Estimated by a model fitted to DFT

Compound  Space group  Case  Method  Remark  Result
diamond cubic Si  Fd-3m  interstitial H next to interstitial Si  ML-hybrid DFT (HSE06)  -  E_bind for E_F at the VBM (energy released on pairing) 1.21 eV
monoclinic hafnium(IV) oxide  -  Fe-Lu pair (Feᵢ–Lu_Hf)  ML-hybrid DFT (HSE06)  shallow levels aren't counted  (2+/+) charge transition level above the VBM 2.1 eV
gallium mononitride  -  Ga-Be pair (Gaᵢ–Be_Ga)  ML-hybrid DFT (HSE06)  -  E_bind for E_F at midgap (energy released on pairing) 4.18 eV
3C-SiC  F-43m  O on C's site next to Sn on Si's site  surrogate hybrid DFT (HSE06)  shallow levels aren't counted  (2+/+) charge transition level above the VBM 1.57 eV
β-gallium sesquioxide  -  N-C pair (N_O–C_O)  ML-estimated hybrid DFT (HSE06)  shallow levels aren't counted  (4+/3+) charge transition level above the VBM 0.95 eV
c-diindium trioxide  -  complex formed by the vanadium interstitial and a substitutional W impurity at the In site  ML-predicted hybrid DFT (HSE06)  -  E_bind for W_In[3+] + vanadiumᵢ[3+] ⇌ (W_In–vanadiumᵢ)[6+] (energy released on pairing) -2.64 eV
monoclinic ordered Hf₀.₅Zr₀.₅O₂  Pc  Co-As pair (Coᵢ–As_Hf), ordered mixed crystal  ML-estimated hybrid DFT (HSE06)  -  E_bind for neutral defects (energy released on pairing) 1.96 eV
monoclinic indium gallium zinc oxide  P2/m  Sn-K pair (Sn_Ga–K_In), ordered mixed crystal  surrogate hybrid DFT (HSE06)  -  E_bind for K_In[-] + Sn_Ga[+] ⇌ (K_In–Sn_Ga)[0] (energy released on pairing) 0.36 eV
cassiterite (tin(IV) oxide)  -  Li-F pair (Li_Sn–F_O)  surrogate hybrid DFT (HSE06)  shallow levels aren't counted  (2+/+) charge transition level above the VBM 0.15 eV
indium monophosphide  -  vacancy-Ti pair (v_In–Ti_In)  ML-estimated hybrid DFT (HSE06)  shallow levels aren't counted  (+/0) charge transition level above the VBM 0.24 eV
quartz-type germanium(IV) oxide  -  W-P pair (W_Ge–P_Ge)  estimated hybrid DFT (HSE06)  -  E_bind for neutral defects (energy released on pairing) 0.52 eV
cubic diamond (carbon)  -  F-N pair (Fᵢ–N_C)  ML-predicted hybrid DFT (HSE06)  shallow levels aren't counted  (0/-) charge transition level above the VBM 4.62 eV
Al2O3  R-3c  Ga migration by the interstitial mechanism, corundum, charge -1  ML-predicted DFT (r2SCAN)  -  migration barrier 1.66 eV
β-trisilicon tetranitride  -  Be-Zr pair (Beᵢ–Zr_Si)  surrogate hybrid DFT (HSE06)  -  E_bind for Zr_Si[-] + Beᵢ[0] ⇌ (Zr_Si–Beᵢ)[-] (energy released on pairing) 1.05 eV
α-quartz silicon(IV) oxide  -  vacancy-Zn pair (v_Si–Zn_Si)  ML-predicted hybrid DFT (HSE06)  -  E_bind for E_F at the CBM (energy released on pairing) -2.85 eV
ZnSe  F-43m  C migration by the vacancy mechanism, zinc-blende, on Se's site, paired with a vacancy of Se, charge -2  ML-DFT (r2SCAN)  -  migration barrier 2.37 eV